Machine-learning estimates, not calculations

{"compound": "monoclinic HfO2", "system": "pair made of interstitial beryllium and interstitial beryllium", "method": "ML-hybrid DFT (HSE06)", "remark": "shallow levels aren't counted", "(4+/2+) transition level above the valence band [eV]": 3.6}
{"compound": "bulk 2H-MoS2", "system": "migration of the phosphorus interstitial, charge state +1", "method": "ML-predicted DFT (r2SCAN)", "migration barrier [eV]": 0.89}
{"compound": "cubic Sc2O3", "system": "pair made of a scandium vacancy defect and a substitutional magnesium impurity at the scandium site", "method": "ML-hybrid DFT (HSE06)", "E_bind (Mg_Sc^{-} + Vac_Sc^{+} ⇌ (Mg_Sc-Vac_Sc)^{0}, > 0 is attractive) [eV]": 0.87}
{"compound": "wurtzite GaN", "system": "migration of the titanium interstitial, charge state +4", "method": "surrogate DFT (r2SCAN)", "migration barrier [eV]": 1.62}
{"compound": "cubic ZnS", "system": "pair made of interstitial copper and a sulfur vacancy defect", "method": "surrogate hybrid DFT (HSE06)", "E_bind (E_F at the CBM, > 0 is attractive) [eV]": 1.35}
{"compound": "wurtzite ZnO", "space_group": "P63mc", "system": "As on O's site next to interstitial Zn", "method": "estimated hybrid DFT (HSE06)", "E_bind (As_O^{0} + Zn_i^{2+} ⇌ (As_O-Zn_i)^{2+}, > 0 is attractive) [eV]": 0.71}
{"compound": "monoclinic ZrO2", "space_group": "P21/c", "system": "C on O's site next to interstitial Na", "method": "ML-estimated hybrid DFT (HSE06)", "E_bind (C_O^{4+} + Na_i^{+} ⇌ (C_O-Na_i)^{5+}, > 0 is attractive) [eV]": -0.27}
{"compound": "diamond-cubic Ge", "system": "pair made of interstitial carbon and beryllium at a substitutional site", "method": "surrogate hybrid DFT (HSE06)", "E_bind (Be_Ge^{2-} + C_i^{+} + h⁺ ⇌ (Be_Ge-C_i)^{0}, > 0 is attractive) [eV]": 1.75}
{"compound": "wurtzite AlN", "space_group": "P63mc", "system": "Ti on Al's site next to interstitial Cl", "method": "surrogate hybrid DFT (HSE06)", "E_bind (E_F at the CBM, > 0 is attractive) [eV]": 0.56}
{"compound": "Si2N2O", "space_group": "No. 36", "system": "pair made of a substitutional sulfur impurity at the nitrogen site and a substitutional lithium impurity at the silicon site", "method": "ML-predicted hybrid DFT (HSE06)", "remark": "shallow levels aren't counted", "(+/0) donor level above the valence band [eV]": 0.73}
{"compound": "diamond (C)", "system": "pair made of interstitial cobalt and antimony at a substitutional site", "method": "estimated hybrid DFT (HSE06)", "E_bind (E_F at the VBM, > 0 is attractive) [eV]": -1.37}
{"compound": "4H-SiC", "space_group": "P63mc", "system": "vacancy of C next to interstitial Na", "method": "ML-hybrid DFT (HSE06)", "remark": "shallow levels aren't counted", "(+/0) donor level below the conduction band [eV]": 1.24}
{"compound": "rutile SnO2", "system": "migration of the nitrogen interstitial, charge state -1", "method": "surrogate DFT (r2SCAN)", "migration barrier [eV]": 1.5}
{"compound": "alpha-quartz SiO2", "space_group": "No. 154", "system": "pair made of interstitial lithium and a substitutional antimony impurity at the silicon site", "method": "estimated hybrid DFT (HSE06)", "E_bind (Sb_Si^{-} + Li_i^{+} ⇌ (Sb_Si-Li_i)^{0}, > 0 is attractive) [eV]": 1.76}
{"compound": "sapphire (Al2O3)", "system": "pair made of interstitial lithium and a substitutional potassium impurity at the aluminum site", "method": "surrogate hybrid DFT (HSE06)", "E_bind (K_Al^{0} + Li_i^{+} ⇌ (K_Al-Li_i)^{+}, > 0 is attractive) [eV]": 0.72}
{"compound": "rhombohedral LiTaO3", "system": "migration of the S_O–Vac_O pair, charge state +2", "method": "ML-estimated DFT (r2SCAN)", "migration barrier [eV]": 2.07}